# Properties predicted by machine learning (not first-principles results)

With ML-HSE06+SOC, we obtain for the AlAs0.6875Sb0.3125/Al0.8125Ga0.1875As heterojunction, (110) orientation, at the in-plane lattice constant of Ge0.875Sn0.125 (remark: this method failed a lab check) a conduction band offset Ec(Al0.8125Ga0.1875As) − Ec(AlAs0.6875Sb0.3125) of 0.11 eV.